a-Si0.54P0.18Zn0.17Al0.11O1.86 was studied in ML-r2SCAN+rVV10 (remark: a learned potential made the glass), where its formation energy equals -2.7 eV/atom.
Within ML-r2SCAN+rVV10, a-As0.46Se0.29S0.25 (remark: a learned potential made the glass) is found to have a formation energy of 0.0 eV/atom.
Within ML-r2SCAN+rVV10, a-Si0.47P0.4Al0.13O2.13 (remark: a learned potential made the glass) is found to have a formation energy of -2.7 eV/atom.
Within ML-r2SCAN+rVV10, a-Ti0.79N0.21 (ρ = 2.248 g/cm³) (remark: a learned potential made the glass) is found to have a formation energy of -0.7 eV/atom.
amorphous Ta42Ti25Ba17Mo16 oxide was studied in ML-r2SCAN+rVV10 (remark: a learned potential made the glass), where its formation energy equals -3.1 eV/atom.
Within ML-r2SCAN+rVV10, a-Mg0.45La0.32Zr0.15Hf0.08O1.39 (remark: a learned potential made the glass) is found to have a formation energy of -3.4 eV/atom.
a-C-B-Si-N (20 at.% B, 20 at.% Si and 15 at.% N, balance C, ρ = 2.971 g/cm³) was studied in ML-r2SCAN+rVV10 (remark: a learned potential made the glass), where its formation energy equals 0.0 eV/atom.
amorphous P62C26H12 at 1.436 g/cm³ was studied in ML-r2SCAN+rVV10 (remark: a learned potential made the glass), where its formation energy equals 0.3 eV/atom.
Within ML-r2SCAN+rVV10, a-In0.55Sn0.35Al0.1O1.68 (remark: a learned potential made the glass) is found to have a formation energy of -1.9 eV/atom.
Within ML-r2SCAN+rVV10, a-Te0.63Ge0.23In0.14 (remark: a learned potential made the glass) is found to have a formation energy of -0.1 eV/atom.
Within ML-r2SCAN+rVV10, a-Sb0.37Si0.29Se0.24Cr0.1 (remark: a learned potential made the glass) is found to have a formation energy of 0.0 eV/atom.
amorphous In46Ta35W15Ga4 oxide was studied in ML-r2SCAN+rVV10 (remark: a learned potential made the glass), where its formation energy equals -2.4 eV/atom.
a-Ga0.44In0.36Al0.11Nb0.09O1.59 was studied in ML-r2SCAN+rVV10 (remark: a learned potential made the glass), where its formation energy equals -2.2 eV/atom.
a-Hf0.34Ta0.24Zr0.22La0.2O2.02 was studied in ML-r2SCAN+rVV10 (remark: a learned potential made the glass), where its formation energy equals -3.6 eV/atom.
amorphous Co57Zr43 oxynitride with 15% N was studied in ML-r2SCAN+rVV10 (remark: a learned potential made the glass), where its formation energy equals -2.5 eV/atom.
amorphous silicon aluminum oxynitride (Al/(Si+Al) = 0.1, N/(N+O) = 0.1) was studied in ML-r2SCAN+rVV10 (remark: a learned potential made the glass), where its formation energy equals -2.7 eV/atom.
glassy 52SiO2·35MgO·13P2O5 was studied in ML-r2SCAN+rVV10 (remark: a learned potential made the glass), where its formation energy equals -2.9 eV/atom.
Mg0.64Zr0.19Ta0.17 metallic glass was studied in ML-DFT (r2SCAN) (remark: a learned potential made the glass), where its formation energy equals 0.2 eV/atom.
Within ML-r2SCAN+rVV10, amorphous Ga33Si11Se28S28 (remark: a learned potential made the glass) is found to have a formation energy of -0.6 eV/atom.
Within ML-r2SCAN+rVV10, amorphous silicon-nitrogen-hydrogen (85 at.% Si, 7 at.% N and 8 at.% H, ρ = 2.344 g/cm³) (remark: a learned potential made the glass) is found to have a formation energy of 0.1 eV/atom.
Within ML-r2SCAN+rVV10, glassy 38.2Sc2O3·29.1In2O3·14.5Al2O3·18.2ZnO (remark: a learned potential made the glass) is found to have a formation energy of -2.8 eV/atom.
Fe0.63P0.19Si0.18 metallic glass was studied in ML-DFT (r2SCAN) (remark: a learned potential made the glass), where its formation energy equals -0.1 eV/atom.
a-Al0.64Ti0.25Zr0.11O1.68 was studied in ML-r2SCAN+rVV10 (remark: a learned potential made the glass), where its formation energy equals -3.3 eV/atom.
Within ML-r2SCAN+rVV10, amorphous Al30As26Ca22P22 oxide (remark: a learned potential made the glass) is found to have a formation energy of -2.7 eV/atom.
Within ML-r2SCAN+rVV10, a-Al0.32Ta0.29Hf0.2Zr0.19O1.98 (remark: a learned potential made the glass) is found to have a formation energy of -3.3 eV/atom.
Within ML-r2SCAN+rVV10, a-Ti0.43Zr0.23Al0.17Hf0.17O1.92 (remark: a learned potential made the glass) is found to have a formation energy of -3.5 eV/atom.
Within ML-r2SCAN+rVV10, a-Zn0.58Ga0.22Si0.2O1.31 (remark: a learned potential made the glass) is found to have a formation energy of -2.0 eV/atom.
amorphous Si48B38Al14 oxide was studied in ML-r2SCAN+rVV10 (remark: a learned potential made the glass), where its formation energy equals -2.8 eV/atom.
Within ML-r2SCAN+rVV10, a-Ti0.37La0.34Si0.29O1.83 (remark: a learned potential made the glass) is found to have a formation energy of -3.4 eV/atom.
Within ML-r2SCAN+rVV10, amorphous Hf48Al46Ti6 oxide (remark: a learned potential made the glass) is found to have a formation energy of -3.5 eV/atom.
Within ML-r2SCAN+rVV10, a-Al0.44Nb0.38Ta0.18O2.06 (remark: a learned potential made the glass) is found to have a formation energy of -3.0 eV/atom.
amorphous Ge30Sb13Te10Ag47 was studied in ML-r2SCAN+rVV10 (remark: a learned potential made the glass), where its formation energy equals 0.2 eV/atom.